Compound; Space group; Case; Functional; Surface energy [J m⁻²]
Zr3In2C2Bi2; #166; (10-14) surface plane; ML-PBEsol; 0.75